Source of all values: a machine-learned model estimating the named method's output, not calculations or measurements. Some random noise has been added.

The E<sub>bind</sub> for neutral defects (energy cost of separating the pair) for the (Ta<sub>i</sub> + Pd<sub>Si</sub>) complex in zinc-blende SiGe (alloy with ordered site occupancy), according to ML-predicted HSE, is 1.98 eV.
We report the ML-predicted r2SCAN+rVV10 relaxed work of adhesion for an interface holding H at 0.43 monolayer coverage between CoAl (110) and ε-TaN-type TaN (11-20) (remark: this method has passed no lab check, and failed one on pairs that react) as 1.3 J/m².
Estimated segregation energy (best interface site versus semiconductor bulk, negative values favour pile-up) for an interstitial vanadium atom at the interface of Ge (001) with an overlayer of Bi (remark: an idealized interface) (ML-predicted r²SCAN): -1.0 eV.
What does ML-predicted HSE give for the pair binding energy (energy released on pairing) for neutral pair from neutral constituents of a Pd_Zn-F_O pair in wurtzite zinc oxide (P6_3mc)? about 1.9 eV.
Q: What is the ML-predicted r²SCAN interfacial dopant segregation energy for one Hf atom in an interstitial position in the interfacial region of Nb$_3$Ir (relaxed from COD 4124664)/Si (111) (remark: an idealized interface)? A: -3.2 eV.
What does ML-predicted HSE give for the capture energy (drop in energy on adding one neutral interstitial to the neutral cluster) of the Fe_i defect attached to the Be3V complex in α-germanium? about 2.1 eV.
As for an interface between Hf$_5$Ge$_3$ and Si (111) containing a single B interstitial (remark: an idealized interface), the segregation energy (energy change on moving the dopant from inside the semiconductor to its most stable interface site) with ML-predicted r²SCAN comes out at -3.21 eV.
The ML-predicted r²SCAN value of the interface segregation energy (lowest-energy interface site minus semiconductor bulk site) for substitutional In on the Si site in the interfacial region of CuAl (relaxed from COD 9017528)/Si (111) (remark: an idealized interface) is about -1.5 eV.
In the ML-predicted HSE description of the Al<sub>B</sub>–Hf<sub>i</sub> pair in zinc-blende AsB, the binding energy for neutral defects (positive = bound) is 0.7 eV.
Question: For the Na interstitial trapped by a monovacancy with two N substituted in its first shell in diamond-cubic Ge (Fd-3m, No. 227) (remark: all defects neutral), what is the binding energy of the added interstitial in ML-predicted HSE? Answer: 3.2 eV.
Turning to the Be2V cluster in diamond cubic silicon (Fd-3m), the ML-predicted HSE total binding energy (fully separated minus clustered, neutral charge states throughout) amounts to 3.1 eV.
Method: ML-predicted r²SCAN; property: segregation energy (dopant energy at the best interface site minus that inside the semiconductor); structure: an extra S atom between lattice sites at the interface that Si (001) forms with VH$_2$ (relaxed from COD 1538936) (remark: an idealized interface); value: -2.9 eV.
